Estimates, from a fitted model

compound | ML-estimated elastic stiffness constant C11 [GPa]
Cd$_{0.79}$Ca$_{0.21}$O 210
Ba$_4$H$_2$O$_5$ 90
Re3P7 360
Na$_2$Si$_4$SnO$_{10}$ 110
Nb$_{0.17}$Mo$_{0.83}$ 420
MgBrF 100
La$_2$Co$_{14.02}$Ti$_{2.98}$ 190
ordered Sr$_{0.25}$Ba$_{0.75}$S 90
Re$_{0.13}$Os$_{0.87}$ (space group No. 194) 728
YPd 130
Mn$_3$Pr$_2$(GeO$_4$)$_3$ (space group No. 230) 220
Si$_{11}$Rh$_2$ 200
Sn(WO$_4$)$_2$ 130
Ni$_4$Cu 250
BeCo$_3$ 250
Mn$_3$Al$_2$(CaO$_4$)$_3$ 280